Rough figures, taken from calculations and perturbed at random

At the approximate r2SCAN level, the 0 state of interstitial Ge atoms in WSe2 (P63/mmc) (bulk 2H, unpaired electrons: 2) (remark: r2SCAN's barrier changed by -0.14 eV from the smaller supercell to the larger, so it may not be converged in the cell's size; If the spin changes on the way, to 0 unpaired electrons, the barrier in r2SCAN could be as low as 0.63 eV; If the spin changes on the way, to 0 unpaired electrons, the barrier in HSE06 could be as low as 0.56 eV) shows an activation energy for migration (within the (0 0 1) plane) of 0.84 eV. According to approximate r2SCAN, Hf on interstitial sites, q = +1 in GaSb (zinc-blende, unpaired electrons: 3) (remark: If the spin changes on the way, to 1 unpaired electrons, the barrier in r2SCAN could be as low as 1.19 eV) has an energy barrier for diffusion (excluding formation) (in all three dimensions) of 1.85 eV.